Calculated results with some random noise added

When the Ga_Hf-Sr_Hf pair in Hf0.5Zr0.5O2 in hafnia's polar orthorhombic form, with Hf and Zr in alternate (001) planes is calculated with approximate HSE06 (remark: the host may rearrange around Ga_Hf–Sr_Hf(0); the host may rearrange around Ga_Hf–Sr_Hf(-1)), the transition level above valence band (0/-1) is 1.12 eV.
We ran approximate r2SCAN on As(i)^+5 in LiTaO3 [R3c] (rhombohedral) (remark: The lowest form's or the saddle's largest moves, in the smaller cell and then in HSE06, add up to over 0.8 Å, so HSE06's value is less sure) and found that its migration energy (in all three dimensions) is 3.25 eV.